| formula | space group | system | functional | remark | E_form (EF at midgap) [eV] |
|---|---|---|---|---|---|
| monoclinic Sc2GeTe4 | C2/m | Zn_Sc, at the defect's most favorable μ limit | ML-r2SCAN+rVV10 with HSE06 band edges | further charges may be stable | 0.36 |